Machine-learning estimates, not calculations

## AlN (aluminum nitride), nearest-neighbor H_i–Mn_Al pair
ML-predicted HSE06 results
remark: shallow levels aren't counted
ε(+1/0) − E_v: 1.53 eV

## rutile titanium dioxide (space group P4_2/mnm), nearest-neighbor Sn_Ti–Re_Ti pair
surrogate HSE06 results
remark: shallow levels aren't counted
ε(0/-1) − E_v: 3.33 eV